Please note that all values here are machine-learned estimates of the indicated method's results, not actual calculations or measurements. Some random noise has been added.

Density functional theory with ML-estimated r2SCAN puts the solute segregation energy (energy with the dopant at its preferred interface site less that with it in the semiconductor) for one C atom in an interstitial position at the interface that Ge(110) forms with Na (remark: an idealized interface) at about -2.11 eV.
The ML-estimated HSE06 functional places the binding energy (separated minus paired, all defects neutral) for the 1NN complex of Au occupying one Ge site with Cd substituting for Ge in Ge at 0.95 eV.
ML-estimated r2SCAN film-substrate work of separation (including relaxation, with the impurity remaining on the surface where it is more stable) for Na2O(111) (antifluorite structure) coated with Ir(001), with S at 5.8 atoms per nm² at the boundary (remark: not checked against measurements): 0.4 J/m².
According to ML-estimated r2SCAN, the segregation energy (final minus initial energy as the dopant leaves the semiconductor interior for the best interface site) for interstitial Ti at the boundary between Si(111) and a film of Pt2Ga3 (remark: an idealized interface) equals -1.3 eV.
